At the ML-DFT (r2SCAN) level, tetragonal ZrCu2Rb2S4 (space group P42/mcm) shows a predicted band gap of 2.2 eV.
At the ML-DFT (r2SCAN) level, ThRhAsTa (space group P4/nmm) shows a predicted band gap of 0.0 eV.
According to ML-DFT (r2SCAN), tetragonal TiV3Mo6AsRh8 (space group I4mm) has a predicted band gap of 0.0 eV.
According to ML-DFT (r2SCAN), rhombohedral K3Ga2B3O9 (space group R-3c) has a predicted band gap of 4.5 eV.
According to ML-r2SCAN+U, MnSn2O2Br2 (space group C2/m) has a predicted band gap of 2.2 eV.
At the ML-DFT (r2SCAN) level, tetragonal WIn3Pa8Mg2O26 (space group I4/m) shows a predicted band gap of 0.1 eV.
At the ML-DFT (r2SCAN) level, tetragonal Cu8ZrLa3P6 (space group P4/mmm) shows a predicted band gap of 0.0 eV.
At the ML-DFT (r2SCAN) level, Li5AlSe4 (space group P-42m) shows a predicted band gap of 3.2 eV.